Rough figures, taken from calculations and perturbed at random

{"formula": "4H-SiC", "sg": "P6_3mc", "case": "Al_Si–Ge_Si pair", "xc": "approximate HSE06", "binding energy (positive if they attract) (between neutral defects) [eV]": 0.03}
{"formula": "baddeleyite-type HfO2", "case": "Sr_Hf–Sr_Hf pair", "xc": "approximate HSE06", "remark": "the host may rearrange around Sr_Hf–Sr_Hf(0); the host may rearrange around Sr_Hf(0)", "binding energy (positive if they attract) (Sr_Hf(0) + Sr_Hf(0) → Sr_Hf–Sr_Hf(0)) [eV]": 1.28}